Estimates, from a fitted model

Columns: ML-estimated Debye θ [K]; ML-estimated volume per atom [Å³]; ML-estimated rigidity modulus [GPa]; ML-estimated formation enthalpy [eV atom⁻¹]; ML-estimated thermal conductivity [W/m·K]
SrN<sub>3</sub> = 312 15.59 22.0 -0.30 2.61
WGa<sub>2</sub> = 327 15.54 74 -0.03 13.4
Mg0.05Cd0.95S [P63mc] = 217 24.9 17.0 -0.82 6.9
B<sub>2</sub>FeMg<sub>2</sub>Rh<sub>5</sub> = 384 12.71 82 -0.51 22.0
cubic Ca<sub>0.92</sub>Sr<sub>0.08</sub>Fe<sub>4</sub>Sb<sub>12</sub> [No. 204] = 293 22.5 51 -0.19 1.79
YWO<sub>4</sub> = 448 12.45 75 -2.94 5.1
Mo<sub>3</sub>Pd<sub>2</sub> = 371 15.11 88 -0.09 34.7
LuBRh = 289 14.92 52 -0.76 18.5
Sc0.92Ti0.08B1.97 = 1025 10.04 189 -1.05 64
TiSiCu<sub>2</sub> = 401 13.07 67 -0.38 20.1
TaAlPd2 = 207 15.15 41.8 -0.59 10.9
HfIr<sub>2</sub> = 290 16.33 128 -0.72 11.6
Zr2Ni0.48Fe0.52 = 235 18.77 26.3 -0.29 6.3
CdSb<sub>2</sub> = 175 31.0 15.9 -0.03 2.11
cubic Zn<sub>2</sub>C [No. 225] = 518 11.67 89 0.17 13.8
Ba<sub>2</sub>RhO<sub>4</sub> = 349 15.66 47.9 -2.22 2.66